compound, symmetry, method, enthalpy of formation [eV atom⁻¹]
AgSnTb, #186, ML-r²SCAN, -0.69
MgPt2Si2, P4/nmm, ML-r²SCAN, -0.68
Ni6Co5P, Immm, ML-r²SCAN, -0.09
La4MgRh, #216, ML-r²SCAN, -0.36
Sc3Ge2, I-42d, ML-r²SCAN, -0.85
Mn2Pt2Ge7Si2, Imm2, ML-HSE06, -0.17
Ni4Sn, #74, ML-PBEsol, -0.10
GaGe2HfRu2Tm2, #63, ML-r²SCAN, -0.77